tetragonal La3Pb3PaO13 (P4/n)
functional: ML-r2SCAN
shear elastic modulus: 53 GPa

NaAlSi (P4/nmm), (001) surface
functional: ML-r2SCAN
surface energy σ: 0.24 J/m2